Output of a DFT surrogate for real and hypothetical materials (not first-principles results)

Q: What does ML-r2SCAN+rVV10 give for amorphous Bi52Nb35Al13 oxide (remark: a learned potential made the glass)?
A: The mass density (ρ) is 6.63 g/cm³.

Task: estimate the ML-r2SCAN+rVV10 result for melt-quenched amorphous GeSiAsSe (atomic ratio Ge:Si:As:Se = 12:23:45:20) (remark: a learned potential made the glass).
Answer: mass density (ρ) 4.16 g/cm³

Task: estimate the ML-r2SCAN+rVV10 result for melt-quenched amorphous Ti–Ga–P–O (18.7 at.% Ti, 7.3 at.% Ga, 7.3 at.% P and 66.7 at.% O) (remark: a learned potential made the glass).
Answer: mass density (ρ) 3.64 g/cm³

Task: estimate the ML-r2SCAN+rVV10 result for melt-quenched amorphous Si–Ba–Mg–O–N (33.8 at.% Si, 4.2 at.% Ba, 3.8 at.% Mg, 23.9 at.% O and 34.4 at.% N) (remark: a learned potential made the glass).
Answer: mass density (ρ) 3.20 g/cm³

Task: estimate the ML-r2SCAN+rVV10 result for melt-quenched amorphous Zn–Ti–Zr–O (32.2 at.% Zn, 7.5 at.% Ti, 4.4 at.% Zr and 55.9 at.% O) (remark: a learned potential made the glass).
Answer: mass density (ρ) 5.29 g/cm³

Task: estimate the ML-r2SCAN+rVV10 result for melt-quenched amorphous Ta–Si–O–N (20.8 at.% Ta, 11.7 at.% Si, 51.3 at.% O and 16.2 at.% N) (remark: a learned potential made the glass).
Answer: mass density (ρ) 6.38 g/cm³

Q: What does ML-r2SCAN+rVV10 give for melt-quenched amorphous Te–Zn–Y–O (17.1 at.% Te, 11.7 at.% Zn, 10.1 at.% Y and 61.1 at.% O) (remark: a learned potential made the glass)?
A: The mass density (ρ) is 5.48 g/cm³.

Task: estimate the ML-r2SCAN+rVV10 result for melt-quenched amorphous SbTeS (atomic ratio Sb:Te:S = 54:15:31) (remark: a learned potential made the glass).
Answer: mass density (ρ) 5.15 g/cm³